Surrogate-model predictions for materials that may not exist (not simulated directly):

[ML-r²SCAN with HSE06 band edges] GaPOS3 (P1, triclinic), S antisite on the P site (S_P), in the growth that favours it most (remark: further charges may be stable): ΔHf (EF = E_VBM + Eg/2) = 2.88 eV
[an ML model of the study of a defect (r²SCAN, against HSE06's band edges, with one trapped carrier's self-interaction removed)] BaTiO3 (R3m), interstitial B (remark: further charges may be stable): defect formation energy E_f (EF at midgap, most favorable chemical potentials) = -0.83 eV
[ML-r²SCAN with HSE06 band edges] Cs2(O2)Br (C2/m, monoclinic), Br antisite on the Cs site (Br_Cs), in the growth that favours it most (remark: further charges may be stable): ΔHf (EF = E_VBM + Eg/2) = 1.66 eV
[an ML model of the study of a defect (r²SCAN+rVV10, against HSE06's band edges)] InAs (F-43m, cubic), O incorporated on the As sublattice (O_As) (remark: further charges may be stable): defect formation energy E_f (EF at midgap, most favorable chemical potentials) = 1.43 eV
[ML-r²SCAN with HSE06 band edges] Ba4Nb2TeS12 (R3m), S vacancy, in the growth that favours it most (remark: further charges may be stable): ΔHf (EF = E_VBM + Eg/2) = 0.53 eV
[an ML model of the study of a defect (r²SCAN+rVV10, against HSE06's band edges)] ZnBeTe2 (R3m, rhombohedral), Ni interstitial (Ni_i) (remark: further charges may be stable): defect formation energy E_f (EF at midgap, most favorable chemical potentials) = 1.48 eV
[an ML model of the study of a defect (r²SCAN, against HSE06's band edges, with one trapped carrier's self-interaction removed)] Sr4Sn4O11 (P1, triclinic), H interstitial (H_i) (remark: further charges may be stable): defect formation energy E_f (EF at midgap, most favorable chemical potentials) = 0.85 eV
[ML-r²SCAN+rVV10 with HSE06 band edges] Ba3Cu4Ge3S11 (P2/m), N on S's site, in the growth that favours it most (remark: further charges may be stable): ΔHf (EF = E_VBM + Eg/2) = 2.25 eV
[ML-r²SCAN with HSE06 band edges] SrTiF6 (R-3m, rhombohedral), Al incorporated on the Ti sublattice (Al_Ti), in the growth that favours it most (remark: further charges may be stable): ΔHf (EF = E_VBM + Eg/2) = -0.07 eV
[ML-r²SCAN with HSE06 band edges] In4Pt3O12 (C2/c, monoclinic), interstitial O (O_i), in the growth that favours it most (remark: further charges may be stable): ΔHf (EF = E_VBM + Eg/2) = 2.87 eV
[ML-r²SCAN+rVV10 with HSE06 band edges] InAsS4 (I-4, tetragonal), Li interstitial (Li_i), in the growth that favours it most (remark: further charges may be stable): ΔHf (EF = E_VBM + Eg/2) = 0.50 eV
[ML-r²SCAN with HSE06 band edges] CdZn7Se8 (F-43m), Ag on Zn's site, in the growth that favours it most (remark: further charges may be stable): ΔHf (EF = E_VBM + Eg/2) = 0.32 eV
[ML-r²SCAN with HSE06 band edges] MgCN2 (P63/mmc, hexagonal), Na interstitial (Na_i), in the growth that favours it most (remark: further charges may be stable): ΔHf (EF = E_VBM + Eg/2) = 2.09 eV
[ML-r²SCAN with HSE06 band edges] Cu2CdGeSe2S2 (Fmm2, orthorhombic), vacant S site (Va_S), in the growth that favours it most (remark: further charges may be stable): ΔHf (EF = E_VBM + Eg/2) = 1.40 eV
[ML-r²SCAN with HSE06 band edges] Ca3BN3 (P4/mmm, tetragonal), Na incorporated on the Ca sublattice (Na_Ca), in the growth that favours it most (remark: further charges may be stable): ΔHf (EF = E_VBM + Eg/2) = 0.44 eV
[ML-r²SCAN with HSE06 band edges] BaSi2O2N2 (Pbcn, orthorhombic), Ti incorporated on the Ba sublattice (Ti_Ba), in the growth that favours it most (remark: further charges may be stable): ΔHf (EF = E_VBM + Eg/2) = 2.50 eV